Machine-learning estimates, not calculations

[estimated r²SCAN+rVV10] Im3̄m Mo (111) covered by Pm3̄m HoTl (111): work of separation = 3.3 J/m²
[estimated r²SCAN+rVV10] R3̄m KYS₂ (101̄4) covered by Pm3̄n W (110) (remark: this method failed a lab check: work of separation): work of separation = 1.41 J/m²
[estimated r²SCAN+rVV10] P4̄m2 AlInP₂ (001) [zincblende (100)] covered by Pnma IrGe (011) (remark: this method failed a lab check: work of separation): work of separation = 1.72 J/m²
[estimated r²SCAN+rVV10] F4̄3m BeTe (111)A covered by Fm3̄m Ir (111) (remark: this method failed a lab check: work of separation): work of separation = 2.15 J/m²
[estimated r²SCAN+rVV10] P4/mmm NbIr (101) covered by Fm3̄m Ag (100): work of separation = 2.73 J/m²
[estimated r²SCAN+rVV10] Fm-3m Fe3Al(110) on P4/mmm NbIr(110): work of separation = 4.78 J/m²
[estimated r²SCAN+rVV10] P4₂/mnm FeGa₃ (111) covered by Cmcm YSi (010) (remark: this method failed a lab check: work of separation): work of separation = 2.15 J/m²
[estimated r²SCAN+rVV10] Rh (111) bonded to ZrSi (210) (remark: this method has passed no lab check, and failed one on pairs that react): work of separation = 4.38 J/m²